ML-HSE06 with spin-orbit coupling where it matters, over all directions gives ordered Mg0.5Zn0.5B2O4 (No. 15) a conduction-band effective mass of 0.58 m₀.
ML-r2SCAN gives Mg3Sc2N4 (No. 164) a conduction-band effective mass of 0.65 m₀.
ML-r2SCAN+rVV10 predicts that ordered Ba0.5Sr0.5In2Se4 (No. 5) has a conduction-band effective mass of 0.30 m₀.
ML-r2SCAN gives Pm6AlGaGeO14 (No. 187) a conduction-band effective mass of 0.57 m₀.
ML-r2SCAN+rVV10 predicts that Y2Co2Se5 (No. 8) has a conduction-band effective mass of 2.08 m₀.
ML-r2SCAN, without spin-orbit coupling, over all directions gives ZnAu2C6 (No. 26) a conduction-band effective mass of 0.39 m₀.
ML-r2SCAN+U gives Li3CoMnGaMo2O8 (No. 3) a conduction-band effective mass of 3.5 m₀.
ML-r2SCAN+rVV10 predicts that BaCu2HfSe4 (I222) has a conduction-band effective mass of 0.84 m₀.
ML-r2SCAN predicts that ordered Ga0.5Al0.5As0.5P0.5 (No. 24) has a conduction-band effective mass of 0.35 m₀.
ML-r2SCAN+U gives Pr2SrMnO6 (No. 148) a conduction-band effective mass of 2.43 m₀.
ML-r2SCAN+rVV10 gives Nd(NO3)3·6H2O (No. 2) a conduction-band effective mass of 17.2 m₀.
ML-r2SCAN predicts that La2HfN2Se2 (No. 139) has a conduction-band effective mass of 0.39 m₀.
ML-r2SCAN gives magnesium tin nitride (MgSnN2) (No. 122) a conduction-band effective mass of 0.181 m₀.
ML-r2SCAN+rVV10 predicts that In6H14N4Te6 (No. 14) has a conduction-band effective mass of 0.37 m₀.
ML-r2SCAN+rVV10 predicts that ordered Cs0.25Na0.5Li0.25Cl (No. 63) has a conduction-band effective mass of 0.44 m₀.
ML-r2SCAN+rVV10 predicts that KNaAuP (No. 11) has a conduction-band effective mass of 0.28 m₀.
ML-r2SCAN+rVV10 gives La6RuBr10 (No. 2) a conduction-band effective mass of 7.9 m₀.
ML-r2SCAN+rVV10 gives CsMg4N3 (No. 2) a conduction-band effective mass of 0.29 m₀.
ML-r2SCAN+rVV10 predicts that Cs4SrMgV2Se8 (No. 1) has a conduction-band effective mass of 7.8 m₀.
ML-r2SCAN gives CsCuGeI3O11 (Cm) a conduction-band effective mass of 10.4 m₀.
ML-r2SCAN predicts that Rb2Mg3H8 (No. 12) has a conduction-band effective mass of 0.55 m₀.
ML-r2SCAN gives CsLa(NH2)4 (No. 15) a conduction-band effective mass of 0.48 m₀.
ML-r2SCAN gives Zr2Pd2AlBi (No. 122) a conduction-band effective mass of 0.64 m₀.
ML-r2SCAN+rVV10 gives Tl5AtH4 (No. 2) a conduction-band effective mass of 0.30 m₀.
ML-r2SCAN predicts that CaSeF6 (R-3) has a conduction-band effective mass of 2.30 m₀.
ML-r2SCAN+rVV10 gives TiMoN4H2 (No. 6) a conduction-band effective mass of 1.08 m₀.
ML-r2SCAN+rVV10, without spin-orbit coupling, over all directions gives SiBAsO6 (No. 4) a conduction-band effective mass of 0.74 m₀.
ML-r2SCAN gives KGaTi3O8 (P2/m) a conduction-band effective mass of 3.4 m₀.
ML-r2SCAN gives AgY3GeS7 (P63) a conduction-band effective mass of 0.92 m₀.
ML-r2SCAN predicts that Sc4Cu3AuSe4S4 (No. 4) has a conduction-band effective mass of 1.26 m₀.
ML-r2SCAN predicts that Ba3ZnTaNbO9 (No. 156) has a conduction-band effective mass of 1.33 m₀.
ML-r2SCAN gives NaCa3NbO6 (No. 167) a conduction-band effective mass of 1.90 m₀.